Approximate values: calculated results with some random noise added.

This section concerns Al on Zr's site next to Y on Hf's site in HfZrO4 (Pc, an ordered alloy), whose binding energy (positive if they attract) (between neutral defects) in approximate HSE06 is 1.6 eV.
With the approximate HSE06 functional, the binding energy (positive if they attract) (between neutral defects) for the indium–titanium complex (In$_{Hf}$–Ti$_{Hf}$) in monoclinic hafnium dioxide works out to about 0.17 eV.
Approximate HSE06 binding energy (positive if they attract) (between neutral defects) for F on O's site next to N on O's site in cubic Sc2O3 (Ia-3): about 3.60 eV.
As for the tin–tellurium complex (Sn$_{Ga}$–Te$_{As}$) in gallium(III) arsenide (GaAs), the binding energy (positive if they attract) (between neutral defects) with approximate HSE06 comes out at 0.13 eV.
The short answer is that the approximate HSE06 binding energy (positive if they attract) (between neutral defects) for Al on Ge's site next to Sb on Ge's site in diamond-cubic Ge (Fd-3m) is about 0.72 eV.
Entry for the gallium–gallium complex (Ga$_{Sn}$–Ga$_{Sn}$) in rutile stannic oxide (P4$_{2}$/mnm): approximate HSE06 binding energy (positive if they attract) (between neutral defects) = 0.59 eV.
Modelling the oxygen–yttrium complex (O$_{N}$–Y$_{Al}$) in aluminum nitride (AlN) with approximate HSE06, one finds that the binding energy (positive if they attract) (between neutral defects) is 1.3 eV.
We report the approximate HSE06 binding energy (positive if they attract) (between neutral defects) for S on Si's site next to a vacancy of Si in diamond cubic Si (Fd-3m) as 2.14 eV.
Within the approximate HSE06 approximation, the binding energy (positive if they attract) (between neutral defects) for Al on Ti's site next to F on O's site in rutile TiO2 (P42/mnm) (remark: sensitive to the host's soft mode) takes the value about 2.57 eV.
System: the arsenic–arsenic complex (As$_{Si}$–As$_{Si}$) in low quartz (silicon dioxide) (remark: the host may rearrange around As_Si–As_Si(0)); functional: approximate HSE06; binding energy (positive if they attract) (between neutral defects): 1.74 eV.
Question: For the phosphorus–vacancy pair (P$_{Si}$–V$_{Si}$) in silicon (Si), what is the binding energy (positive if they attract) (between neutral defects) in approximate HSE06? Answer: about 2.12 eV.
The binding energy (positive if they attract) (between neutral defects) that approximate HSE06 assigns to the magnesium–magnesium complex (Mg$_{Sc}$–Mg$_{Sc}$) in cubic scandium(III) oxide is 1.3 eV.
